# ML estimates for real and hypothetical materials (not first-principles results)

ML-r2SCAN meta-GGA predicts that Y3TiReN6 (Pm-3m) has a G-modulus of 121 GPa. ML-HSE06 + SOC predicts that the GaSb/In0.5625Al0.0625Ga0.375As heterojunction on a (001) InP substrate (remark: this method failed a lab check) has a conduction band offset of In0.5625Al0.0625Ga0.375As with respect to GaSb of -0.84 eV. ML-r2SCAN+U gives Hf2MoI8 (C2/m) a bulk modulus K of 10.2 GPa. ML-r2SCAN+rVV10 predicts that monolayer Bi2Se3 on ZrN(100) has a work per unit area to rigidly separate the interface of 1.71 J/m². ML-HSE06 + SOC gives the InxGa1−xP (x = 0.375)/Hg0.1875Cd0.8125S0.8125Te0.1875 heterojunction on a (110) GaAs substrate (remark: this method failed a lab check) a conduction band offset of Hg0.1875Cd0.8125S0.8125Te0.1875 with respect to In0.375Ga0.625P of -0.79 eV. ML-r2SCAN meta-GGA gives ordered Ba0.5Sr0.5NiZr (P-3m1) a predicted band gap Eg of 0.00 eV. ML-r2SCAN with HSE06 band edges gives a LaSi2 contact to InP (100) (remark: this method failed a lab check) an n-type Schottky barrier of 0.14 eV. ML-r2SCANh gives Cs4Re2O9 (P2_1) a predicted band gap Eg of 4.07 eV. ML-r2SCAN meta-GGA gives the (110) surface of ScC53 (F-43m) an E_surf of 3.46 J/m². ML-r2SCAN meta-GGA gives RhAuSn2 (Pmma) a predicted band gap Eg of 0.00 eV. ML-r2SCAN+U, with HSE06's ε∞ gives FeGaO3 (P1) a static relative permittivity of 15.7. ML-r2SCAN+rVV10 predicts that cubic TiC (100) on hexagonal MnAs (10-10) (remark: this method failed a lab check) has an ideal work of separation of 1.16 J/m².